Predictions of a model fitted to DFT (not first-principles results):

Within ML-r2SCAN+SOC, triclinic BrH17N2O17 in #2 is found to have a spin-orbit-induced spin splitting in the valence band of 0.00 meV.